Machine-learning estimates, not calculations

formula  system  theory  remark  result
monoclinic HfO2  complex of the H_i defect and C occupying one Hf site at nearest-neighbour separation  surrogate HSE06  shallow levels aren't counted  position of the -3/-5 level above the VBM 5.44 eV
wurtzite GaN  Cu_Ga substitution paired with F at a N site  estimated HSE06  shallow levels aren't counted  ε(+1/0) referenced to the valence band edge 0.72 eV